## amorphous silicon-antimony-tellurium (20 at.% Si, 11 at.% Sb and 69 at.% Te)
an ML model of a learned potential results
ρ: 4.89 g/cm3

## amorphous Si64La27Al9 oxide
an ML model of a learned potential results
ρ: 3.46 g/cm3